formula  symmetry  theory  plasma energy [eV]
Ge4NbWN8  Pmma  ML-DFT (r2SCAN)  2.3